Surrogate-model predictions

[ML-estimated hybrid DFT (HSE06)] hafnium oxide (HfO2) (Pca2_1), Vac_{O}-Mn_{i} pair (remark: shallow levels aren't counted): transition level above valence band (+3/+2) = 3.1 eV
[ML-estimated hybrid DFT (HSE06)] zinc-blende SiGe (F-43m), Al on Si's site next to interstitial F, an ordered alloy (remark: shallow levels aren't counted): transition level above valence band (0/-2) = 0.78 eV
[estimated hybrid DFT (HSE06)] indium phosphide (InP), F_{P}-Ta_{In} pair (remark: shallow levels aren't counted): transition level above valence band (+2/+1) = 0.95 eV
[ML-hybrid DFT (HSE06)] theta-alumina, Ga_{Al}-Nb_{Al} pair (remark: shallow levels aren't counted): transition level above valence band (+1/0) = 4.3 eV
[ML-estimated hybrid DFT (HSE06)] rhombohedral perovskite lanthanum aluminate, Be_{Al}-Hf_{La} pair (remark: shallow levels aren't counted): transition level above valence band (+2/+1) = 0.49 eV
[ML-hybrid DFT (HSE06)] β-gallium oxide (C2/m), Cl_{O}-Co_{i} pair (remark: shallow levels aren't counted): transition level above valence band (+3/+2) = 2.09 eV
[ML-hybrid DFT (HSE06)] monoclinic zirconia (P2_1/c), Fe_{Zr}-In_{Zr} pair (remark: shallow levels aren't counted): transition level above valence band (-1/-2) = 1.51 eV
[ML-hybrid DFT (HSE06)] rutile germanium dioxide, Cr_{i}-N_{i} pair (remark: shallow levels aren't counted): transition level above valence band (+3/+2) = 0.93 eV
[ML-estimated hybrid DFT (HSE06)] zinc oxide (ZnO), Vac_{Zn}-Be_{i} pair (remark: shallow levels aren't counted): transition level above valence band (+1/0) = 0.16 eV
[ML-predicted hybrid DFT (HSE06)] gallium arsenide (GaAs), Re_{Ga}-N_{i} pair (remark: shallow levels aren't counted): transition level above valence band (+1/0) = 0.73 eV
[ML-predicted hybrid DFT (HSE06)] cuprite cuprous oxide, C_{O}-Si_{Cu} pair (remark: shallow levels aren't counted): transition level above valence band (0/-1) = 1.41 eV
[ML-predicted hybrid DFT (HSE06)] 4H-silicon carbide, In_{Si}-H_{i} pair (remark: shallow levels aren't counted): transition level above valence band (0/-2) = 2.55 eV
[ML-hybrid DFT (HSE06)] β-silicon nitride, C_{Si}-Li_{Si} pair (remark: shallow levels aren't counted): transition level above valence band (+1/0) = 0.57 eV
[estimated hybrid DFT (HSE06)] diamond (carbon), B_{C}-Ga_{C} pair (remark: shallow levels aren't counted): transition level above valence band (+1/0) = 0.13 eV
[ML-predicted hybrid DFT (HSE06)] zircon-type ZrSiO4, Ga_{O}-H_{i} pair (remark: shallow levels aren't counted): transition level above valence band (-1/-2) = 5.9 eV
[ML-predicted hybrid DFT (HSE06)] hexagonal La2O3 (P-3m1), Y on La's site next to interstitial Cu (remark: shallow levels aren't counted): transition level above valence band (+3/+2) = 0.54 eV